Estimates, from a fitted model

ML-estimated direct gap [electron-volts]
GdCuSeO 2.5
cubic vanadium silver sulfide (VAg3S4) (P-43m) 1.9
bismuth cesium palladium sulfide (Bi2Cs2Pd3S10) 1.5
orthorhombic barium dysprosium copper selenide (BaDyCuSe3) (Pnma) 2.1
Ti(WO4)2 4.1
BiCuO8Re2 (P-1) 1.5
EuAl2F8 4.9
GeSn6Te10 0.31
Y0.41Bi1.59S3 1.3
tin gallium sulfide (Sn0.9Ga0.1S) 1.4
NdAlGe2Te7 0.9
RhC3P3 2.5
La3NaSiS7 3.1
potassium rubidium sulfide (K0.1Rb0.9S1.87) 2.8
intermetallic Mg2.85Zn0.15Bi2 0.35
AlZn2F7 8.7
NbSb3Sr2 0.71
S0.75Mo0.25O3 3.9
sodium magnesium tungsten oxide (Na4MgW4O15) 4.7
lanthanum molybdenum nitride (LaMoN3) 1.9
SrTe3 0.9
Cs2As2SO10 5.9
rubidium cobalt nickel chloride (Rb2Co0.94Ni0.06Cl4) 3.8
SrDyCu0.75Rb0.25Se3 2.1